Approximate values: calculated results with some random noise added.

The approximate dielectric-dependent hybrid + spin-orbit coupling result for the hole barrier from CaZr₀.₅Hf₀.₅O₃ into BaTi₀.₂₅Ge₀.₇₅O₃ of the junction between CaHf₀.₅Zr₀.₅O₃ and BaGe₀.₇₅Ti₀.₂₅O₃ on CaZr₀.₅Hf₀.₅O₃(001) is about -0.43 eV.
Here the hole barrier from Cd₀.₈₇₅Mg₀.₁₂₅Se₀.₀₆₂₅Te₀.₉₃₇₅ into CdTe for the junction between Cd₀.₈₇₅Mg₀.₁₂₅Se₀.₀₆₂₅Te₀.₉₃₇₅ and CdTe on CdTe(001) is given by approximate HSE06 + spin-orbit coupling as -0.1 eV.
If approximate HSE06 + spin-orbit coupling is used for the junction between Ga₀.₈₁₂₅In₀.₁₈₇₅P and Al₀.₄₃₇₅Ga₀.₅₆₂₅As₀.₁₈₇₅P₀.₈₁₂₅ on Al₀.₁₂₅Ga₀.₈₇₅P(001), the resulting hole barrier from In₀.₁₈₇₅Ga₀.₈₁₂₅P into Al₀.₄₃₇₅Ga₀.₅₆₂₅As₀.₁₈₇₅P₀.₈₁₂₅ is 0.17 eV.
Turning to the junction between Ga₀.₈₇₅Al₀.₁₂₅Sb and GaSb₀.₆₈₇₅As₀.₃₁₂₅ on InAs(001), the approximate HSE06 + spin-orbit coupling hole barrier from Al₀.₁₂₅Ga₀.₈₇₅Sb into GaAs₀.₃₁₂₅Sb₀.₆₈₇₅ amounts to about 0.04 eV.
Within the approximate HSE06 + spin-orbit coupling approximation, the hole barrier from Si₀.₂₅Ge₀.₇₅ into Ge for the junction between Ge₀.₇₅Si₀.₂₅ and Ge on Si₀.₆₂₅Ge₀.₃₇₅(110) takes the value about -0.2 eV.
Estimated hole barrier from BaTiO₃ into BiScO₃ for the junction between BaTiO₃ and BiScO₃ on BiScO₃(001) (approximate dielectric-dependent hybrid + spin-orbit coupling): about -0.58 eV.
What does approximate HSE06 + spin-orbit coupling give for the hole barrier from InAs into AlAs₀.₅Sb₀.₅ of InAs/AlAs0.5Sb0.5 on In0.6875Ga0.3125As(110)? -0.08 eV.
For Hg0.1875Mg0.8125Se/GaAs0.75Sb0.25 on InP(110), we find the approximate HSE06 + spin-orbit coupling hole barrier from Hg₀.₁₈₇₅Mg₀.₈₁₂₅Se into GaAs₀.₇₅Sb₀.₂₅ to be -1.68 eV.
The predicted hole barrier from AlP into Al₀.₅Ga₀.₅As₀.₂₅P₀.₇₅ for the junction between AlP and Al₀.₅Ga₀.₅As₀.₂₅P₀.₇₅ on GaP(110), using approximate HSE06 + spin-orbit coupling, is about -0.53 eV.
Modelling the junction between BaTi₀.₇₅Zr₀.₂₅O₃ and SrHf₀.₂₅Zr₀.₇₅O₃ on BaZr₀.₂₅Ti₀.₇₅O₃(001) with approximate dielectric-dependent hybrid + spin-orbit coupling, one finds that the hole barrier from BaZr₀.₂₅Ti₀.₇₅O₃ into SrZr₀.₇₅Hf₀.₂₅O₃ is about 0.56 eV.
The short answer is that the approximate HSE06 + spin-orbit coupling hole barrier from InAs₀.₁₂₅P₀.₈₇₅ into In₀.₉₃₇₅Al₀.₀₆₂₅As for InAs0.125P0.875/In0.9375Al0.0625As on GaSb(001) is -0.09 eV.
For the hole barrier from Hg₀.₅₆₂₅Zn₀.₁₂₅Mg₀.₃₁₂₅Se₀.₆₂₅Te₀.₃₇₅ into Hg₀.₆₈₇₅Zn₀.₃₁₂₅S₀.₀₆₂₅Se₀.₅₆₂₅Te₀.₃₇₅ of Hg0.5625Zn0.125Mg0.3125Se0.625Te0.375/Hg0.6875Zn0.3125S0.0625Se0.5625Te0.375 on GaSb(001), approximate HSE06 + spin-orbit coupling yields -0.2 eV.
Checked the approximate HSE06 + spin-orbit coupling hole barrier from Al₀.₃₁₂₅Ga₀.₆₈₇₅As₀.₀₆₂₅Sb₀.₉₃₇₅ into InAs₀.₈₇₅Sb₀.₁₂₅ for the junction between Al₀.₃₁₂₅Ga₀.₆₈₇₅As₀.₀₆₂₅Sb₀.₉₃₇₅ and InSb₀.₁₂₅As₀.₈₇₅ on GaSb(110) and got about -0.05 eV.
The hole barrier from Al₀.₈₇₅Ga₀.₁₂₅As into In₀.₅Ga₀.₅P obtained with approximate HSE06 + spin-orbit coupling for Al0.875Ga0.125As/In0.5Ga0.5P on AlAs(001) is about 0.04 eV.
We report the approximate HSE06 + spin-orbit coupling hole barrier from GaN into In₀.₃₇₅Al₀.₆₂₅N for the junction between GaN and Al₀.₆₂₅In₀.₃₇₅N on ZnO(0001) (remark: this method failed a lab check: barrier for holes) as about 0.27 eV.
Q: What is the approximate HSE06 + spin-orbit coupling hole barrier from Si₀.₆₅₆₂₅Ge₀.₃₄₃₇₅ into Si for the junction between Ge₀.₃₄₃₇₅Si₀.₆₅₆₂₅ and Si on Si₀.₇₅Ge₀.₂₅(110)? A: 0.36 eV.
Based on approximate HSE06 + spin-orbit coupling, the hole barrier from In₀.₄₃₇₅Al₀.₅₆₂₅As into InAs₀.₆₂₅P₀.₃₇₅ for the junction between Al₀.₅₆₂₅In₀.₄₃₇₅As and InP₀.₃₇₅As₀.₆₂₅ on InP(001) is estimated at -0.4 eV.
